Estimates, from a fitted model

Each compound, then its ML-estimated forbidden gap [eV]
BiS0.15O0.85Cl (Pnma) | 2.61
Er4NS3Cl3 | 3.13
InSb0.99N0.01 | 0.13
LuH2BrO2 | 5.48
Cd3K6SiS6O20 | 5.27
Rb2TeBr5.7H0.3 | 2.08
Hg2.7Co0.3Te2Cl2 | 1.96
Li2Zr0.97Ti0.03O3 | 5.23
LiZr2BiO6 | 3.45
KNa2V2.1N0.9O9 (P-1, triclinic) | 2.88
GaSiTe | 1.47
SnAgRb2Se4 | 1.74
Mo0.7W0.3S2 | 1.99
Ca2Co2H12RuO12 | 2.35
In2.8Ca1.2S3O4 | 2.45
Cs2SnI0.4Cl5.6 | 3.69
SrS2O3 | 4.39
Te3Zn2In3S8 | 2.07
P3Ru | 0.75
BiSrO2F | 3.44
ZnCu1.73Ag0.27SnSe4 | 1.00
Al0.52Nd0.48VO4 (I41/amd, tetragonal) | 3.21
Ag0.2Rb0.8CNSe | 3.58
La3CuFeSe7 | 1.01
ZnSe0.08Re1.92O8 | 4.09
YMgSi4N7 | 5.06
LaKCs2I6 | 4.02
SnEuNaS4 | 1.65
Y0.89Lu0.11PO4 | 8.44
TaGaCo2O6 | 2.72
Zn0.7Hg0.3S | 2.28
Mg0.16Nb0.84PbO3 | 3.51